Compound & Symmetry & Theory & Refractive index n_c at 589 nm \\
\hline
MnGeCl2F & P4/mmm & ML-r2SCAN+U shifted to the HSE06 gap & 2.22 \\